Estimates for ideal, clean interfaces

R-3c Ni3C(11-23) on C2/m As2Te3(001); ML-r²SCAN+rVV10 (remark: this method failed a lab check: work of separation); interfacial work of separation 2.04 J m⁻²
cubic Ir₃Ge₇(110) deposited on fcc Pd(100); ML-r²SCAN+rVV10; interfacial work of separation 3.65 J m⁻²